Surrogate-model predictions

m-hafnia, As–N complex (As_Hf–Nᵢ)
functional: ML-predicted DFT-HSE06
binding energy (positive if they attract) (As_Hf(+1) + N_i(+2) → As_Hf–N_i(+3)): 0.4 eV